Surrogate-model predictions

a LaCu<sub>2</sub>(10-10)/Zr<sub>2</sub>Si(101) junction was studied in estimated r2SCAN+rVV10, where its work of separation equals 3.22 J/m².
F-43m ZnSe(110) on R-3m KLaTe2(10-14) was studied in estimated r2SCAN+rVV10, where its work of separation equals 0.29 J/m².
Within estimated r2SCAN+rVV10, a tetragonal MoO<sub>2</sub>(100)/PdTe(0001) junction is found to have a work of separation of 0.98 J/m².
Within estimated r2SCAN+rVV10, a NiGe(101)/LaMg(110) junction is found to have a work of separation of 2.71 J/m².
Within estimated r2SCAN+rVV10, P21/m V2O5(001) on Fm-3m LiCl(100) is found to have a work of separation of 0.22 J/m².
Pm-3m ZrIr3(100) on Cmcm YSi(001) was studied in estimated r2SCAN+rVV10, where its work of separation equals 4.65 J/m².
an AuSn(10-10)/ZrC(100) junction was studied in estimated r2SCAN+rVV10, where its work of separation equals 1.68 J/m².
F-43m ZnTe(111)B on P-3m1 CaMg2Bi2(0001) was studied in estimated r2SCAN+rVV10, where its work of separation equals 0.85 J/m².
a Nb<sub>2</sub>B<sub>3</sub>(010)/FeNi(001) junction was studied in estimated r2SCAN+rVV10, where its work of separation equals 4.14 J/m².
an Ag<sub>2</sub>SO<sub>4</sub>(111)/RuSi(110) junction was studied in estimated r2SCAN+rVV10, where its work of separation equals 1.58 J/m².
Within estimated r2SCAN+rVV10, a wurtzite CuI(10-10)/InP(111)B junction is found to have a work of separation of 0.52 J/m².
Within estimated r2SCAN+rVV10, Pm-3m YbHg(100) on P4/mbm RbAlF4(111) (remark: this method failed a lab check: work of separation) is found to have a work of separation of 0.94 J/m².
Within estimated r2SCAN+rVV10, an YCu<sub>5</sub>(10-10)/TiSe(10-10) junction is found to have a work of separation of 1.68 J/m².
Within estimated r2SCAN+rVV10, a Ti(10-11)/MgCN<sub>2</sub>(11-20) junction (remark: this method failed a lab check: work of separation) is found to have a work of separation of 2.33 J/m².
Within estimated r2SCAN+rVV10, Fd-3m Ge(110) on P-3m1 MgAl2C2(0001) is found to have a work of separation of 1.24 J/m².
a PdCoO<sub>2</sub>(01-12)/MgCl<sub>2</sub>(0001) junction was studied in estimated r2SCAN+rVV10 (remark: this method failed a lab check: work of separation), where its work of separation equals 0.33 J/m².
a GeS(100)/TlAgTe(101) junction was studied in estimated r2SCAN+rVV10, where its work of separation equals 0.42 J/m².
Within estimated r2SCAN+rVV10, a film of Ir(001) on rock salt-structured ScN(001) (remark: this method failed its lab check) is found to have a work of separation of 2.25 J/m².
Within estimated r2SCAN+rVV10, a CdF<sub>2</sub>(110)/TiS<sub>3</sub>(10-1) junction is found to have a work of separation of 0.73 J/m².
Within estimated r2SCAN+rVV10, Pnma Ir2Si(010) on P-3m1 Ta2C(0001) is found to have a work of separation of 6.09 J/m².
Within estimated r2SCAN+rVV10, a Si<sub>3</sub>Ge(110) [diamond structure (100)]/LiOH(001) junction is found to have a work of separation of 0.2 J/m².
a Ru(10-11)/Y<sub>2</sub>SiO<sub>5</sub>(11-1) junction was studied in estimated r2SCAN+rVV10 (remark: this method failed a lab check: work of separation), where its work of separation equals 1.36 J/m².
Within estimated r2SCAN+rVV10, a ferroelectric orthorhombic ZrO<sub>2</sub>(100)/BaTiF<sub>6</sub>(01-12) junction is found to have a work of separation of 1.16 J/m².
a Hf<sub>3</sub>Si<sub>2</sub>(100)/α-W(110) junction was studied in estimated r2SCAN+rVV10, where its work of separation equals 4.58 J/m².